According to ML-r2SCAN, the (100) surface of KSr₂Y₅S₁₀ (Aea2) (from the bulk band edges) has an ionization potential of 4.7 eV.
At the ML-r2SCAN level, the (331) surface of CaF2 (Fm-3m) (from the bulk band edges) shows an ionization potential of 8.0 eV.
At the ML-r2SCAN+rVV10 level, the (011) surface of C₂₀H₂₈N₂O₁₀ (P1̄) (from the bulk band edges) shows an ionization potential of 5.9 eV.
According to ML-r2SCAN, the (100) surface of Sr₂Ge₃O₈ (C2/m) (from the bulk band edges) has an ionization potential of 2.7 eV.
At the ML-HSE06 level, the (100) surface of BaNi₂S₃ (P4₁2₁2) (from the bulk band edges) shows an ionization potential of 5.3 eV.
At the ML-HSE06 level, the (310) surface of In2LaN3 (Cmc21) (from the bulk band edges) shows an ionization potential of 4.4 eV.
According to ML-HSE06, the (010) surface of NaGe3N4 (Pbca) (from the bulk band edges) has an ionization potential of 5.6 eV.
According to ML-r2SCAN+rVV10, the (100) surface of Ni(ClO4)2·2H2O (C2/m) (from the bulk band edges) has an ionization potential of 7.9 eV.